Approximate values from a learned model for real and hypothetical materials (not calculations):

Ni2Sn3Bi4O14 [C2/m] (300 K) was studied in ML-r2SCAN+U, where its lattice thermal conductivity without isotope scattering equals 2.23 W/(m K).

SrMnPtO6 [P312] (300 K) was studied in ML-r2SCAN meta-GGA, where its lattice thermal conductivity without isotope scattering equals 6.4 W/(m K).

Within ML-r2SCAN meta-GGA, Rb2Sc2Se3S [P1] (300 K) is found to have a lattice thermal conductivity without isotope scattering of 1.22 W/(m K).

SiOSe [P21/c] (300 K) was studied in ML-r2SCAN+rVV10, where its lattice thermal conductivity without isotope scattering equals 2.60 W/(m K).

CsHoBeTe3 [Cmcm] was studied in ML-r2SCAN+rVV10, where its average lattice thermal conductivity κ_L at room temperature without isotope scattering (Boltzmann transport equation, r2SCAN) equals 1.20 W/(m K).

Within ML-r2SCAN meta-GGA, SrSb2O6 [P-31m] (temperature: 300) is found to have an average lattice thermal conductivity κ_L at room temperature without isotope scattering (Boltzmann transport equation, r2SCAN) of 10.8 W/(m K).

NaCo2As3O10 [P-1] (at 300 K) was studied in ML-r2SCAN+U, where its lattice thermal conductivity without isotope scattering equals 1.85 W/(m K).

ZnTe6PbSe4 [P2/m] (300 K) was studied in ML-r2SCAN+rVV10, where its lattice thermal conductivity without isotope scattering equals 0.67 W/(m K).

Zn2Mn2Nb2O9 [P-3c1] (300 K) was studied in ML-r2SCAN+U, where its lattice thermal conductivity without isotope scattering equals 2.50 W/(m K).

Cu2ZnZrS4 [I-42m] (temperature: 300) was studied in ML-r2SCAN meta-GGA, where its average lattice thermal conductivity κ_L at room temperature without isotope scattering (Boltzmann transport equation, r2SCAN) equals 3.6 W/(m K).

Cs2CuF4 [I4/mmm] (300 K) was studied in ML-r2SCAN+U, where its lattice thermal conductivity without isotope scattering equals 1.62 W/(m K).

Cs6Zr2WBr18 [Pm] (300 K) was studied in ML-r2SCAN+U, where its lattice thermal conductivity without isotope scattering equals 0.258 W/(m K).

Within ML-r2SCAN meta-GGA, nickel hexacyanoplatinate (NiPt(CN)6) [Fm-3m] (300 K) is found to have a lattice thermal conductivity without isotope scattering of 3.7 W/(m K).

Within ML-r2SCAN meta-GGA, SnGeSiS6 [P-1] is found to have an average lattice thermal conductivity κ_L at room temperature without isotope scattering (Boltzmann transport equation, r2SCAN) of 1.71 W/(m K).

Within ML-r2SCAN meta-GGA, Bi2Sn3Se6 [R-3m] (at 300 K) is found to have a lattice thermal conductivity without isotope scattering of 1.00 W/(m K).

K4Mg2OSe3 [Cm] (300 K) was studied in ML-r2SCAN meta-GGA, where its lattice thermal conductivity without isotope scattering equals 1.10 W/(m K).